{"formula": "Ni4ThCaGe2As2", "sg": "P4/mmm, no. 123", "xc": "ML-r2SCAN", "bulk modulus [GPa]": 111}
{"formula": "VAu2Sb", "sg": "Pmma, no. 51", "xc": "ML-r2SCAN", "bulk modulus [GPa]": 96}
{"formula": "Mo3In4Ta9S21", "sg": "R-3m, no. 166", "xc": "ML-r2SCAN", "bulk modulus [GPa]": 45.0}
{"formula": "Mg2PdPt3Zn4", "sg": "P-4m2", "xc": "ML-r2SCAN", "bulk modulus [GPa]": 133}